Estimates only: a machine-learned model predicted what each named method would give, and no value below is a calculation or measurement. Some random noise has been added.

In the case of a ruthenium interstitial paired with a substitutional hydrogen dopant in germanium (Ge), the binding energy (positive if they attract) (between neutral defects) from estimated DFT-HSE06 is 2.4 eV.
Estimated DFT-HSE06 puts the binding energy (positive if bound) for neutral pair from neutral constituents for a nearest-neighbor H_{i}–Nb_{Si} pair in beta-Si3N4 at about 0.61 eV.
The relaxed adhesion energy (work per area to split the interface, minimized over which surface keeps the impurity) that estimated DFT-r2SCAN assigns to the K(110)-on-TaN(110) (rock salt type) interface carrying 1.1e15 B atoms per square centimetre (remark: not checked against measurements) is 1.1 J/m².
Q: What is the estimated DFT-r2SCAN film-substrate work of separation (including relaxation, with the impurity remaining on the surface where it is more stable) for TaN-terminated TaN(112̄1) (ε-TaN type) coated with Sb(0001), with a sheet density of 1.0e15 O atoms per cm² at the boundary (remark: not checked against measurements)? A: about 0.20 J/m².
Q: What is the estimated DFT-r2SCAN minimum segregation energy (interface minus semiconductor interior, at the most favourable site) for the Al-on-Si substitution in the interfacial region of Yb/SiGe(110) (remark: an idealized interface)? A: -0.76 eV.
Question: For the V₂H/Si(001) heterointerface hosting an interstitial Mn atom (remark: an idealized interface), what is the bulk-to-interface segregation energy in estimated DFT-r2SCAN? Answer: -3.1 eV.
We report the estimated DFT-HSE06 E<sub>b</sub> for neutral defects (energy released on pairing) for the Pt-H pair (Pt<sub>Si</sub>–H<sub>i</sub>) in zinc-blende Si<sub>0.5</sub>Ge<sub>0.5</sub> (F-43m, cubic, chemically ordered alloy) as 1.99 eV.
We consider interstitial Pt at the amorphous Dy₂O₃/SiGe(001) interface (remark: an idealized interface; a learned potential made the glass), for which the estimated DFT-r2SCAN dopant segregation energy (best interface site relative to the semiconductor interior, negative if the interface is preferred) is -1.81 eV.
For the silicon-sulfur pair (Si_{As}–Sᵢ) in zinc-blende gallium arsenide, the estimated DFT-HSE06 complex binding energy (neutral pair from neutral constituents, positive means attraction) is about 0.7 eV.
The table lists the estimated DFT-HSE06 binding energy of the complex (isolated defects minus complex) for neutral defects for Ca at the Si position complexed with Zn in an interstitial position in zinc blende Si₀.₅Ge₀.₅ (chemically ordered alloy) as 2.8 eV.
